Surrogate-model predictions for known or invented materials (not simulated directly).

[ML-r²SCAN] amorphous Si79Na14B7 oxide (remark: a learned potential made the glass): static relative permittivity = 4.52